Machine-learning estimates, not calculations

| formula | method | remark | W<sub>sep</sub> [J/m^2] |
|---|---|---|---|
| P2<sub>1</sub>/m HfTe<sub>3</sub> (001) on Pmmn Ag<sub>3</sub>Sn (100) | ML-estimated r2SCAN+rVV10 | - | 0.74 |
| P4/mmm CoPt (100) on Fm-3m NbN (100) | ML-estimated r2SCAN+rVV10 | - | 2.95 |
| P2<sub>1</sub>3 PdGa (110) on Pm-3m TaIr<sub>3</sub> (111) | ML-estimated r2SCAN+rVV10 | - | 3.75 |
| Fm-3m Ni (110) on P4/mmm MnPd (001) | ML-estimated r2SCAN+rVV10 | - | 4.29 |
| Pa-3 CuS2(100) on Fm-3m SrSe(100) | ML-estimated r2SCAN+rVV10 | this method failed a lab check: work of separation | 0.4 |
| I4/mmm BaO2(001) on I-42d MgSiAs2(001) | ML-estimated r2SCAN+rVV10 | - | 0.38 |
| P63/mmc Ru(0001) on Pnma GdAlO3(110) | ML-estimated r2SCAN+rVV10 | this method failed a lab check: work of separation | 1.39 |
| Fd-3m Ti2C(100) on Fm-3m Pd(110) | ML-estimated r2SCAN+rVV10 | - | 3.99 |
| P-3m1 Ta<sub>2</sub>C (01-11) on Fm-3m Ag (100) | ML-estimated r2SCAN+rVV10 | - | 2.61 |
| I4/mmm Pt<sub>2</sub>Si (112) on R-3m RbDyO<sub>2</sub> (10-11) | ML-estimated r2SCAN+rVV10 | this method failed a lab check: work of separation | 1.16 |
| P-6m2 WN(10-10) on Pnma Ir2Si(001) | ML-estimated r2SCAN+rVV10 | - | 1.58 |
| Pm-3m YZn (111) on P6<sub>3</sub>/mmc Be (0001) | ML-estimated r2SCAN+rVV10 | - | 2.58 |
| Cmcm TaB (111) on Fm-3m NdSb (100) | ML-estimated r2SCAN+rVV10 | - | 2.11 |
| C2/m Ga<sub>2</sub>O<sub>3</sub> (100) on Fm-3m NiO (100) | ML-estimated r2SCAN+rVV10 | - | 2.24 |
| Pnma TiSi (110) on Immm RbO (001) | ML-estimated r2SCAN+rVV10 | this method failed a lab check: work of separation | 0.36 |
| Fd-3m LaRh<sub>2</sub> (110) on P2<sub>1</sub>/c La<sub>2</sub>Si<sub>2</sub>O<sub>7</sub> (011) | ML-estimated r2SCAN+rVV10 | this method failed a lab check: work of separation | 1.62 |
| Im-3m Na (110) on F-43m LuNiSb (110) | ML-estimated r2SCAN+rVV10 | this method failed a lab check: work of separation | 0.98 |
| Pnma Co<sub>2</sub>Si (101) on Fm-3m GeTe (111) | ML-estimated r2SCAN+rVV10 | this method failed a lab check: work of separation | 2.38 |
| P6/mmm NbAu<sub>2</sub> (10-11) on P6<sub>3</sub>/mmc Co (0001) | ML-estimated r2SCAN+rVV10 | - | 3.85 |
| Pm-3n Nb<sub>3</sub>Ge (111) on Fm-3m La (100) | ML-estimated r2SCAN+rVV10 | - | 2.77 |
| P-6m2 WN(0001) on P6/mmm YGa2(0001) | ML-estimated r2SCAN+rVV10 | - | 5.47 |
| I4/mmm WSi2(110) on I4/mmm ZrH2(101) | ML-estimated r2SCAN+rVV10 | - | 2.92 |
| Im-3m Li (100) on P6/mmm ThNi<sub>2</sub> (10-11) | ML-estimated r2SCAN+rVV10 | - | 1.4 |
| Pm-3m NdCd (111) on Fm-3m Ir<sub>2</sub>P (100) | ML-estimated r2SCAN+rVV10 | - | 4.24 |
| Fddd TiSi<sub>2</sub> (010) on Pnnm FeAs<sub>2</sub> (101) | ML-estimated r2SCAN+rVV10 | this method failed a lab check: work of separation | 2.58 |
| NiAl(110) on SnO2(101) (rutile structure) | ML-estimated r2SCAN+rVV10 | this method failed a lab check: a work of adhesion's change between two substrates | 2.46 |
| P6/mmm TiB<sub>2</sub> (0001) on Pm-3m SmRh (100) | ML-estimated r2SCAN+rVV10 | - | 5.06 |
| Fm-3m InTe (111) on P6/mmm ZrB<sub>2</sub> (10-11) | ML-estimated r2SCAN+rVV10 | - | 1.39 |
| Im-3m Mo (111) on Pnma HfSi (001) | ML-estimated r2SCAN+rVV10 | - | 3.58 |
| Imm2 Cu<sub>2</sub>SnTe<sub>3</sub> (101) on R-3m TlBiS<sub>2</sub> (0001) | ML-estimated r2SCAN+rVV10 | this method failed a lab check: work of separation | 0.33 |
| In (101) in contact with M′-fergusonite-structured YTaO<sub>4</sub> (010) | ML-estimated r2SCAN+rVV10 | this method failed a lab check: a work of adhesion's change between two substrates | 0.44 |
| I4<sub>1</sub>/a BaAu<sub>2</sub>O<sub>4</sub> (101) on R-3m RbLuO<sub>2</sub> (0001) | ML-estimated r2SCAN+rVV10 | - | 0.65 |